Approximate values from a learned model (not first-principles results):

We ran ML-r2SCAN on KZr4In3 [P-4m2] and found that its interband ε2 (1.5 eV) is 20.3. We ran ML-r2SCAN on orthorhombic YMg₄Cu intermetallic [Pmma, No. 51] and found that its interband ε2 (1.5 eV) is 31.5. We ran ML-r2SCAN on Ag2Rh9Zn [P4/mmm] and found that its interband ε2 (1.5 eV) is 38.4. We ran ML-r2SCAN on cubic Mg₂In₃Ag₆Au₉ intermetallic [Pm3̄m, No. 221] and found that its interband ε2 (1.5 eV) is 12.3. When Pd6CuAs [I4/mmm] is calculated with ML-r2SCAN, the interband ε2 (1.5 eV) is 25.6. When Y2Cu5Be2Al3 [P2/m] is calculated with ML-r2SCAN, the interband ε2 (1.5 eV) is 14.1. We ran ML-r2SCAN on hexagonal Mg₄Nb₃ intermetallic [P6/mmm, No. 191] and found that its interband ε2 (1.5 eV) is 32.9. When hexagonal Yb₃UGe₇ (ytterbium uranium germanide) [P6̄2m, No. 189] is calculated with ML-r2SCAN, the interband ε2 (1.5 eV) is 25.6. When Y7MnBi3Te4As [P312] is calculated with ML-r2SCAN+rVV10, the interband ε2 (1.5 eV) is 7.4. We ran ML-r2SCAN on orthorhombic ThNiB₄ (thorium nickel boride) [Cmmm, No. 65] and found that its interband ε2 (1.5 eV) is 17.1. When rhombohedral Ba₃Pd₇Si₂ (barium palladium silicide) [R3̄m, No. 166] is calculated with ML-r2SCAN, the interband ε2 (1.5 eV) is 15.4. When FeTiAu4 [P4/mmm] is calculated with ML-r2SCAN, the interband ε2 (1.5 eV) is 23.7.